Estimates for ideal, clean interfaces

- wurtz-stannite AgCd2GaS4(010) on top of trigonal CaMg2As2(10-11): estimated r2SCAN+rVV10 work of interfacial separation 0.67 J m-2
- tetragonal Mo5Si3(110) on top of tetragonal Nb5Si3(100): estimated r2SCAN+rVV10 work of interfacial separation 4.07 J m-2
- Ir(111) in contact with MoC(10−11): estimated r2SCAN+rVV10 (remark: this method has passed no lab check, and failed one on pairs that react) work of separation (WoS) 4.48 J m-2
- cubic CsBr(110) on top of monoclinic AlNbO4(110): estimated r2SCAN+rVV10 work of interfacial separation 0.65 J m-2